Surrogate-model predictions

a film of LiTl(100) [Pm-3m] on Rb2Se(111) [Fm-3m] was studied in ML-r2SCAN+rVV10 (remark: this method failed a lab check: work of separation), where its interfacial work of separation equals 0.36 J/m^2. Within ML-r2SCAN+rVV10, Fm-3m ZrB12(110) on F-43m ZnS(110) (remark: this method failed a lab check: work of separation) is found to have an interfacial work of separation of 1.69 J/m^2. Within ML-r2SCAN+rVV10, a film of Bi2In4S9(001) [P2_1/m] on CaZrO3(100) [Pnma] is found to have an interfacial work of separation of 1.26 J/m^2. Within ML-r2SCAN+rVV10, a film of HgIn(11-20) [R-3m] on RuO2(110) [P4_2/mnm] is found to have an interfacial work of separation of 1.6 J/m^2. Within ML-r2SCAN+rVV10, a film of LaSn3(100) [Pm-3m] on TaN(100) [Fm-3m] is found to have an interfacial work of separation of 1.52 J/m^2. a film of Ba2ZrS4(001) [I4/mmm] on GeO2(10-11) [P3_121] was studied in ML-r2SCAN+rVV10, where its interfacial work of separation equals 1.35 J/m^2. Within ML-r2SCAN+rVV10, a film of Xe(110) [Fm-3m] on SnF3(110) [Fm-3m] is found to have an interfacial work of separation of 0.2 J/m^2. Within ML-r2SCAN+rVV10, a film of GaSb(111)B [F-43m] on PbS(111) [Fm-3m] is found to have an interfacial work of separation of 0.87 J/m^2. Within ML-r2SCAN+rVV10, the V-terminated V3Si(111)–Pb(001) interface (remark: this method has passed no lab check, and failed one on pairs that react) is found to have an interfacial work of separation of 2.27 J/m^2. a film of V2C(110) [Pbcn] on AlB2(10-11) [P6/mmm] was studied in ML-r2SCAN+rVV10, where its interfacial work of separation equals 4.44 J/m^2. a film of Cu3Sn(021) [Pmmn] on Ru2Si(001) [Pnma] was studied in ML-r2SCAN+rVV10, where its interfacial work of separation equals 3.09 J/m^2. a film of MoN(10-10) [P6_3mc] on PrOCl(001) [P4/nmm] was studied in ML-r2SCAN+rVV10 (remark: this method failed a lab check: work of separation), where its interfacial work of separation equals 0.61 J/m^2. I4/mcm CuAl2(101) on Fm-3m Ag(110) was studied in ML-r2SCAN+rVV10, where its interfacial work of separation equals 2.04 J/m^2. a film of W(111) [Im-3m] on KMgH3(110) [Pm-3m] was studied in ML-r2SCAN+rVV10 (remark: this method failed a lab check: work of separation), where its interfacial work of separation equals 1.89 J/m^2. a film of MgAu(110) [Pm-3m] on Ir3Si(110) [I4/mcm] was studied in ML-r2SCAN+rVV10, where its interfacial work of separation equals 3.62 J/m^2. a film of HfW2(111) [Fd-3m] on Ta4AlC3(0001) [P6_3/mmc] was studied in ML-r2SCAN+rVV10, where its interfacial work of separation equals 6.42 J/m^2. Pnma Co2Si(100) on Pm-3m LuPd(110) was studied in ML-r2SCAN+rVV10, where its interfacial work of separation equals 3.8 J/m^2. a film of CuAu3(110) [Pm-3m] on Cu2WS4(001) [I-42m] was studied in ML-r2SCAN+rVV10 (remark: this method failed a lab check: work of separation), where its interfacial work of separation equals 0.93 J/m^2. Within ML-r2SCAN+rVV10, a film of KZnF3(100) [Pm-3m] on Sr3As4(110) [Fdd2] is found to have an interfacial work of separation of 1.22 J/m^2. Within ML-r2SCAN+rVV10, a film of LaMg(100) [Pm-3m] on Nb(100) [Im-3m] is found to have an interfacial work of separation of 2.29 J/m^2. a film of TaN(10-10) [P-6m2] on PtGe2(101) [Pnnm] was studied in ML-r2SCAN+rVV10, where its interfacial work of separation equals 1.47 J/m^2. I-4 Zr3Te(100) on F-43m GaAs(100) was studied in ML-r2SCAN+rVV10 (remark: this method failed a lab check: work of separation), where its interfacial work of separation equals 3.07 J/m^2. Within ML-r2SCAN+rVV10, Pm-3m ScRh3(110) on Immm Ti3B4(001) is found to have an interfacial work of separation of 5.12 J/m^2. a film of TaSi2(10-10) [P6_422] on W5Si3(100) [I4/mcm] was studied in ML-r2SCAN+rVV10, where its interfacial work of separation equals 3.43 J/m^2.